Estimates only: a machine-learned model predicted what each named method would give, and no value below is a calculation or measurement. Some random noise has been added.

The predicted E_bind (energy cost of separating the pair) for neutral pair from neutral constituents for lithium replacing hafnium complexed with rhenium replacing hafnium in HZO (Pc, chemically ordered alloy), using ML-predicted HSE, is 2.5 eV.
If you need the relaxed work of adhesion for the Ni (001)-on-LiTaO3 (11-20) interface carrying 3/4 ML of Al (remark: not checked against measurements), ML-predicted r²SCAN gives 1.6 J m⁻².
Property: best-site segregation energy; system: substitutional Bi at the interface of SiGe (001) with an overlayer of V3Ge (remark: an idealized interface); ML-predicted r²SCAN value: about -2.3 eV.
The value we adopt for the ML-predicted r²SCAN relaxed work of separation (impurity left on the energetically preferred surface) of the Sn (100)/AlF3 (11-20) interface with Cl at 5.8 atoms per nm² (remark: not checked against measurements) is 0.2 J m⁻².
The association energy (positive if bound) for neutral pair from neutral constituents that ML-predicted HSE assigns to Na on Ge's site next to Pt on Si's site in zinc-blende SiGe (F-43m, an ordered alloy) is 1.6 eV.
Going by ML-predicted r²SCAN, the work of separation after relaxation for a layer of Rh (001) on a substrate of LaPO4 (010) with 1/3 ML of Al sandwiched between them (remark: not checked against measurements) should be 0.8 J m⁻².
This section concerns the Ru (0001)/Si-terminated La2SiO5 (010) stack with Mg at an areal density of 11.3 nm^-2 between the layers (remark: this method failed a lab check: a work of adhesion's change between two substrates), whose film-substrate work of separation (including relaxation, with the impurity remaining on the surface where it is more stable) in ML-predicted r2SCAN+rVV10 is 1.47 J m⁻².
